crystal & space group & case & functional & remark & result \\
\hline
W$_{5}$TaSi$_{4}$ & P4/m & (211) facet & ML-r²SCAN & - & γ$_{surf}$ 2.3 J/m2 \\
Li$_{2}$HfTeO$_{6}$ & Pnn2 & - & ML-HSE & - & estimated electronic band gap 5.0 eV \\
Zr$_{2}$Rh/Si(110) stack, with La segregated at the interface & - & - & ML-r²SCAN with HSE06 band edges & this method failed a lab check & φ$_{Bn}$ 0.4 eV \\
Eu/6H-SiC(0001) stack & - & - & ML-r²SCAN with HSE06 band edges & this method failed a lab check & φ$_{Bn}$ 0.7 eV \\
hexagonal BaAg$_{5}$(11$\bar{2}$1)/tetragonal AuI(001) & - & - & ML-r²SCAN+rVV10 with HSE06 band edges & this method failed a lab check & φ$_{Bn}$ 0.8 eV \\
Mo(110) on ReB2(11−20) (rhenium diboride structure) & - & - & ML-r²SCAN+rVV10 & this method failed a lab check & ideal work of separation (W$_{sep}$) 5.7 J/m2 \\
La$_{x}$Bi$_{1-x}$ScO$_{3}$ (x = 0.5)/K$_{x}$Na$_{1-x}$SbO$_{3}$ (x = 0.5) heterostructure on a (001) CaHfO$_{3}$ substrate & - & - & an ML model of a dielectric-dependent hybrid + spin-orbit coupling & this method failed a lab check & conduction band offset ΔE$_{c}$ (positive if lower in the first layer) -3.0 eV \\
BiIrSe$_{2}$ & R$\bar{3}$m & neutral V$_{Se}$, Se-rich limit & ML-r²SCAN+rVV10 & - & defect formation enthalpy ΔH$_{f}$ 2.5 eV \\